Ac2TlOsO8 (C2/m) by ML-r2SCAN meta-GGA → energy offset between the first and second valence bands 0.87 eV
rhombohedral BaGa2Br6 (R3, No. 146) by ML-r2SCAN+rVV10 → energy offset between the first and second valence bands 0.81 eV
YRhF6 (R-3) by ML-r2SCAN meta-GGA → energy offset between the first and second valence bands 0.00 eV
monoclinic Rb2In2GeO6 (C2/m, No. 12) by ML-r2SCAN meta-GGA → energy offset between the first and second valence bands 0.01 eV
monoclinic MgTa3P15S2O52 (P2_1/m, No. 11) by ML-r2SCAN+rVV10 → energy offset between the first and second valence bands 0.00 eV
tetragonal CsBaZr2F11 (I4/m, No. 87) by ML-r2SCAN meta-GGA → energy offset between the first and second valence bands 0.00 eV
orthorhombic Y3O2F5 (Pnma, No. 62) by ML-r2SCAN meta-GGA → energy offset between the first and second valence bands 0.00 eV
tetragonal Ca2BrCl3 (P-4m2, No. 115) by ML-r2SCAN+rVV10 → energy offset between the first and second valence bands 0.02 eV
Sr3Sn2N4 (C2/c) by ML-r2SCAN+rVV10 → energy offset between the first and second valence bands 0.35 eV
tetragonal FrMgP (P4/nmm, No. 129) by ML-r2SCAN+rVV10 → energy offset between the first and second valence bands 0.00 eV
orthorhombic Cd2ZnSe2S (Cmc2_1, No. 36) by ML-r2SCAN meta-GGA → energy offset between the first and second valence bands 0.00 eV
monoclinic C11H10BrNO2 (P2_1, No. 4) by ML-r2SCAN+rVV10 → energy offset between the first and second valence bands 0.00 eV
BiCd3GaS6 (R3m) by ML-r2SCAN meta-GGA → energy offset between the first and second valence bands 0.37 eV
triclinic C18H30F2S6O8 (P-1, No. 2) by ML-r2SCAN+rVV10 → energy offset between the first and second valence bands 0.02 eV
orthorhombic CaPb2S3 (Immm, No. 71) by ML-r2SCAN+rVV10 → energy offset between the first and second valence bands 0.90 eV
triclinic Sb2GaSe4 (P-1, No. 2) by ML-r2SCAN+rVV10 → energy offset between the first and second valence bands 0.32 eV
orthorhombic SrCuScTe2Se (Cmcm, No. 63) by ML-r2SCAN meta-GGA → energy offset between the first and second valence bands 0.02 eV
monoclinic Pb2HgO2IF (Cm, No. 8) by ML-r2SCAN+rVV10 → energy offset between the first and second valence bands 0.44 eV
Na2TeI6 (P4/mnc) by ML-r2SCAN+rVV10 → energy offset between the first and second valence bands 0.00 eV
triclinic Y2H18F6P8O2Te (P-1, No. 2) by ML-r2SCAN+rVV10 → energy offset between the first and second valence bands 0.24 eV
rhombohedral AuRhS2 (R-3m, No. 166) by ML-r2SCAN meta-GGA → energy offset between the first and second valence bands 0.01 eV
orthorhombic ScWN3 (Pmc2_1, No. 26) by ML-r2SCAN meta-GGA → energy offset between the first and second valence bands 0.23 eV
monoclinic KNa2Tl3I6 (C2/m, No. 12) by ML-r2SCAN+rVV10 → energy offset between the first and second valence bands 0.25 eV
Rb2SrMg2Bi2Sb4 (P-1) by ML-r2SCAN+rVV10 → energy offset between the first and second valence bands 0.17 eV